However they are worded, all statements below give machine-learned estimates of the named method's results, not calculations or measurements. Some random noise has been added.

The predicted binding energy (separated minus paired, all defects neutral) for Co occupying one Zr site as a nearest neighbour of an extra Co atom between lattice sites in ZrO2 (P21/c), using surrogate HSE06, is 5.0 eV.
The surrogate HSE06 prediction for the binding energy (energy released when two neutral defects form a neutral pair) of the As-on-Si substitution next to a single Ge atom replacing Si in SiO2 (P3221) is 1.6 eV.
With surrogate HSE06, the neutral-state binding energy for a vacancy left by a missing O atom directly beside an interstitial Hf atom in anatase TiO2 is about -0.20 eV.
The surrogate HSE06 functional places the pair binding strength (energy by which the neutral pair lies below its separate neutral constituents) for Zr at an interstitial site immediately neighbouring substitutional As on the F site in CaF2 at 6.36 eV.
Within surrogate HSE06, the defect binding energy (pair and separate parts all uncharged, positive means bound) for an empty O lattice site next to Co occupying one Ge site in GeO2 (P42/mnm) comes to 1.97 eV.
Note that the surrogate HSE06 defect-pair binding energy (all species neutral, positive for attraction) for the nearest-neighbour pair of one B atom in an interstitial position and the P_Ge substitutional defect in quartz-type GeO2 is 1.9 eV.
With the surrogate HSE06 functional, the pair dissociation energy (energy needed to split the neutral pair into isolated neutral defects) for an extra Ru atom between lattice sites in the first coordination shell of Sb at a site normally held by O in α-Al2O3 works out to 4.6 eV.
For the pairwise binding energy of zinc-blende ZnS with the Re-on-Zn substitution sitting right next to interstitial Cl (remark: all defects neutral), surrogate HSE06 yields 3.96 eV.
The surrogate HSE06 number for the binding energy (neutral pair relative to its separate neutral parts, positive if bound) of a pair of adjacent defects in diamond comprising a single Hf atom replacing C and interstitial Zn is 3.1 eV.
In surrogate HSE06, the association energy (energy released on pairing, with all species neutral) associated with Cl occupying one Sb site in the first coordination shell of the Nb-on-Ga substitution in GaSb is 0.9 eV.
When monolayer MoS2 containing an added H atom on top of the layer and O substituting for S as nearest neighbours (remark: all defects neutral) is treated with surrogate HSE06, the pair binding energy is 1.5 eV.
With surrogate HSE06, the neutral-pair binding energy for F at an interstitial site next to a single Ag interstitial in zinc-blende GaSb is 1.0 eV.
The entry for S at a site normally held by O directly beside the B_i defect in MgO (Fm-3m) records the surrogate HSE06 pair binding energy (energy of the isolated neutral defects minus that of the neutral pair) as about 0.5 eV.
Evaluating the complex binding energy (sum of the two neutral formation energies minus that of the neutral pair) for one S atom in place of a host O atom and an extra H atom between lattice sites in adjacent positions in the bixbyite Y2O3 lattice with surrogate HSE06 gives about 0.27 eV.
Entry for a complex of a vacant Si site and the Na interstitial at nearest-neighbour separation in SiO2: surrogate HSE06 neutral-pair binding energy (positive when the pair is more stable than its separate neutral parts) = 5.2 eV.
System: the first-neighbour pair formed by a single C interstitial and the Au_Ga substitutional defect in GaSb (remark: all defects neutral); functional: surrogate HSE06; pairwise binding energy: 0.99 eV.
